Machine-learning estimates, not calculations

crystal	theory	remark	ideal work of separation (W_sep) [J m⁻²]
film of PbSe(111) on Cs2PtCl6(111)	ML-predicted r2SCAN+rVV10	-	0.25
film of Tm(0001) on LiGa(110)	ML-predicted r2SCAN+rVV10	-	2.2
Pm-3m CsPbF3(100) on I-42d ZnGeAs2(110)	ML-predicted r2SCAN+rVV10	-	0.33
film of Na(100) on NbP(101)	ML-predicted r2SCAN+rVV10	-	1.65
film of Al(111) on LaBO3(011)	ML-predicted r2SCAN+rVV10	this method failed a lab check: work of separation	0.67
P63/mmc Be(10-10) on Pm-3n Nb3Pt(110)	ML-predicted r2SCAN+rVV10	-	4.78
film of CdTe(110) on LaScO3(001)	ML-predicted r2SCAN+rVV10	-	0.68
film of Sn(110) on Li3Sb(111)	ML-predicted r2SCAN+rVV10	this method failed a lab check: work of separation	0.69
Fm-3m RbF(100) on Pm-3m LaAlO3(110)	ML-predicted r2SCAN+rVV10	-	0.54
film of t-ZrO2(100) on Na3OCl(110)	ML-predicted r2SCAN+rVV10	-	1.71
film of Mn2Au(001) on AlNbO4(20-1)	ML-predicted r2SCAN+rVV10	this method failed a lab check: work of separation	1.15
Cmcm NbB(001) on P-4m2 InGaSb2(112) [zincblende (110)]	ML-predicted r2SCAN+rVV10	this method failed a lab check: work of separation	1.99
film of NbSe3(001) on TiP2S6(110)	ML-predicted r2SCAN+rVV10	this method failed a lab check: work of separation	0.32
film of DyH2(111) on Ge(111)	ML-predicted r2SCAN+rVV10	this method failed a lab check: work of separation	1.71
film of SrSi6N8(010) on Te2O5(100)	ML-predicted r2SCAN+rVV10	-	3.92
film of PdSb2(100) on CuGaO2(01-12)	ML-predicted r2SCAN+rVV10	this method failed a lab check: work of separation	0.62